We used a machine-learned model to estimate what the named method would give for every value below; these are not calculations or measurements. Some random noise has been added.

The ML-predicted HSE06 data give the pairing energy (positive if bound) for neutral pair from neutral constituents for the Be–vacancy complex (Be_W–V_W) in 2H-Se2W as 0.58 eV.
For the incremental interstitial binding energy of the Nb interstitial attached to the vacancy-dopant cluster As2V in α-germanium (remark: all defects neutral), ML-predicted HSE06 yields 2.6 eV.
Next is a Re-for-Sr substitution next to a C-for-O substitution in tetragonal strontium titanate (I4/mcm), where ML-predicted HSE06 puts the Eb (positive if bound) for neutral pair from neutral constituents at about 4.6 eV.
If ML-predicted HSE06 is used for the scandium–vacancy complex (Scᵢ–V_P) in InP (indium(III) phosphide), the resulting binding energy (positive if they attract) (between neutral defects) is 1.5 eV.
Going by ML-predicted r2SCAN, the bulk-to-interface segregation energy for one Sb atom in place of a host Si atom at the interface that Si (001) forms with VRh (remark: an idealized interface) should be -1.0 eV.
